Neural-network predictions for materials that may not exist

crystal & space group & case & method & remark & result \\
\hline
1L ZrS3/ZrTe2 interface & - & - & ML-r2SCAN+rVV10 with HSE06 band edges & this method failed a lab check & Schottky barrier Φn 0.4 eV \\
GdIO4Sb2 & P42/mmc & - & ML-r2SCAN and HSE06 & - & optical permittivity ε_opt 6.0 \\
Br27Ca2Cs9I4Tl6 & I-4 & - & ML-HSE06 & - & optical permittivity ε_opt 3.5 \\
Ba2SSe & P4/mmm & - & ML-r2SCAN+rVV10 & - & electron band mass 0.4 m₀ \\
amorphous Se88Ta12 & - & - & ML-HSE06 & a learned potential made the glass & estimated energy gap excluding band tails 2.0 eV \\
HgxCd1−xS (x = 0.4375)/InAs1−xPx (x = 0.8125) heterojunction, (001) orientation, at the in-plane lattice constant of Hg0.25Cd0.75S & - & - & ML-HSE06 + spin-orbit coupling & this method failed a lab check & band offset CBM(InAs0.1875P0.8125) − CBM(Hg0.4375Cd0.5625S) 0.6 eV \\
Zn & P63/mmc & dilute Sb solute & ML-r2SCAN & - & heat of solution with respect to the pure elemental solute 1.0 eV \\
lutetium fluoride & P-3c1 & F monovacancy, in the growth that favours it most & ML-r2SCAN with HSE06 band edges & further charges may be stable & ΔHf (EF = E_VBM + Eg/2) -1.6 eV \\
CuRuBr6 & P-1 & - & ML-r2SCAN & - & shear modulus μ 8 GPa \\
Mo3NaPdSe4 & P63/m & - & ML-HSE06 & - & estimated VBM–CBM gap 0.0 eV \\
Ra3Nd4O9 & Cc & - & ML-r2SCAN0 & - & static εr 26 \\
Ac2InS4 & Pm & - & ML-r2SCAN, quasi-harmonic to first order & - & mean linear thermal expansion coefficient at room temperature from r2SCAN 13 10⁻⁶/K \\
interface between Ta0.7Dy0.3O1.34N0.57 and 4H-SiC & - & - & ML-r2SCAN with hybrid band edges & a learned potential made the glass; this method failed a lab check; 4f levels left out & band offset CBM(Ta0.7Dy0.3O1.34N0.57) − CBM(4H-SiC) -0.3 eV \\
Sr2Nb2TeO10 & Pbca & Sr migration by the vacancy mechanism, charge: 2, path: the easiest & ML-r2SCAN on a learned potential's paths & - & Em 1.7 eV \\
Al3Pt5 & Cmmm & - & ML-r2SCAN, quasi-harmonic to first order & - & mean linear thermal expansion coefficient at room temperature from r2SCAN 10 10⁻⁶/K \\
O8SnZr3 & P2 & vanadium at the Zr position & ML-r2SCAN with HSE06 band edges & further charges may be stable & (1-/0) charge transition level above the VBM 3.3 eV \\
monolayer Bi2Se3 on Ga(010) & - & - & ML-r2SCAN+rVV10 with HSE06 band edges & this method failed a lab check & Schottky barrier Φn -0.8 eV \\
IrGe–ZnS(110) interface & - & - & ML-r2SCAN & - & energy per unit interface area 1.3 J m-2 \\
Cd3Te2Se & Cc & N on Te's site & ML-r2SCAN+rVV10 with HSE06 band edges & further charges may be stable & (1-/0) charge transition level above the VBM 0.0 eV \\
HfMg2Se4 & I-4 & - & ML-r2SCAN+rVV10 & - & shear modulus μ 12 GPa \\
Ga4Sb2SnTe & P-4m2 & neutral Ga monovacancy, Ga-rich & ML-r2SCAN+rVV10 & - & energy of formation 1.7 eV \\
GeS3 & P21/m & neutral S monovacancy, S-rich & ML-r2SCAN+rVV10 & - & energy of formation 0.3 eV \\
MgS4Ta2 & Pnnm & N at the S position & ML-HSE06 & further charges may be stable & (0/1+) charge transition level above the VBM 0.0 eV \\
CeGe7O16 & P-1 & - & ML-r2SCAN & without LO-TO splitting & highest phonon wavenumber at q = 0 (without LO–TO splitting) 870 cm⁻¹ \\